Task: estimate the ML-r2SCAN+rVV10 result for the Ru(101̄0)/ML PtSe₂ contact.
Answer: ideal work of separation (unrelaxed) 2.58 J m⁻²

Q: What does ML-r2SCAN give for In2 P1 Rh2 Sn6 Zn3 (P3̄m1)?
A: The plasma energy ħω_p is 4.11 eV.

Q: What does ML-r2SCAN give for Ag3 As2 Ge6 O18 Sb1 (P42₁2)?
A: The CBM effective mass is 0.83 m_e.

Task: estimate the ML-r2SCAN+rVV10 result for Ba1 N6 W3 (P6₃/mcm).
Answer: plasma energy ħω_p 2.32 eV

Q: What does ML-r2SCAN give for In3 Pt2 Y1 (P6/mmm)?
A: The plasma energy ħω_p is 5.23 eV.

Task: estimate the ML-r2SCAN result for Al₃Hf on amorphous Al₂O₃, with 2 interfacial O atoms per nm² (remark: a learned potential made the glass; this method failed a lab check).
Answer: Φ_m,eff 3.71 eV

Q: What does an ML model of a dielectric-dependent hybrid+SOC give for AgTaO₃/KNbO₃, coherently strained to (001)-oriented Y₀.₅Bi₀.₅ScO₃ (remark: this method failed a lab check)?
A: The CBO (second layer relative to the first layer) is -0.78 eV.

Task: estimate the ML-r2SCAN result for In1 Ru1 (Cmmm).
Answer: plasma energy ħω_p 4.84 eV

Q: What does ML-r2SCAN give for titanium containing dissolved yttrium at 900 kelvin?
A: The Gibbs free energy of grain boundary segregation is -0.25 eV.

Task: estimate the ML-r2SCAN+rVV10 with HSE06 band edges result for a SrO(100)/MnO(100) heterostructure.
Answer: VBO (film relative to the substrate) -1.43 eV

Task: estimate the ML-HSE06 result for Ag1 Ba1 Cl1 O6 Sr1 (P2₁/c).
Answer: predicted band-gap energy 2.71 eV

Q: What does ML-r2SCAN with hybrid band edges give for amorphous Mg0.6Hf0.4O1.4 on 4H-SiC (remark: a learned potential made the glass; this method failed a lab check)?
A: The conduction band offset (barrier for electrons) is 0.53 eV.

Q: What does ML-r2SCAN+rVV10 with HSE06 band edges give for a Sr_Cs center in B1 Cs1 P4 Si3 (P1) (remark: further charges may be stable)?
A: The (0/−) level relative to the valence band maximum is 1.97 eV.

Task: estimate the ML-r2SCAN result for amorphous SiO2/HfO2 with an oxide layer of 75% Ti and 25% Lu (remark: a learned potential made the glass; this method failed a lab check; the HfO2 is largely crystalline).
Answer: V_t shift -0.063 V

Task: estimate the ML-r2SCAN+rVV10 result for a film of cubic CsPbBr₃(110) on SrZrN₂(101̄4) (remark: this method failed a lab check).
Answer: W_sep 0.52 J m⁻²

Q: What does ML-r2SCAN give for the (101) surface plane of ordered K₀.₂₅Na₀.₇₅N₃ (P422)?
A: The surface energy per unit area is 0.23 J m⁻².